Estimates from a network trained on simulations for known or invented materials (not simulated directly):

We ran ML-r²SCAN on a Pt2Ge/InGaP2 (110) Schottky junction and found that its energy per unit interface area is 0.24 J/m2.
When a TiSb2/c-BN (110) Schottky junction is calculated with ML-r²SCAN, the energy per unit interface area is 3.33 J/m2.
When a Zr3In/Ga2AsP (110) Schottky junction is calculated with ML-r²SCAN, the energy per unit interface area is -0.51 J/m2.
We ran ML-r²SCAN on a MgAg/BeTe (001) Schottky junction and found that its energy per unit interface area is 0.13 J/m2.
We ran ML-r²SCAN on a ScAg/AlGaAs2 (110) Schottky junction and found that its energy per unit interface area is -0.72 J/m2.
We ran ML-r²SCAN on a RhPb2/AlN (10-10) Schottky junction and found that its energy per unit interface area is 2.20 J/m2.
When a ZrCu5/6H-SiC (0001) Schottky junction is calculated with ML-r²SCAN, the energy per unit interface area is 1.39 J/m2.
We ran ML-r²SCAN on a LaPt2/CdSe (000-1) Schottky junction and found that its energy per unit interface area is -0.33 J/m2.
We ran ML-r²SCAN on an Ir/ZnO (0001) Schottky junction and found that its energy per unit interface area is 2.38 J/m2.
We ran ML-r²SCAN on Sc2Pt on AlGaAs2(110) and found that its energy per unit interface area is -0.22 J/m2.
We ran ML-r²SCAN on an Ir2P/InAlP2 (001) Schottky junction and found that its energy per unit interface area is 0.70 J/m2.
When a RhSn/GaN (0001) Schottky junction is calculated with ML-r²SCAN, the energy per unit interface area is 1.68 J/m2.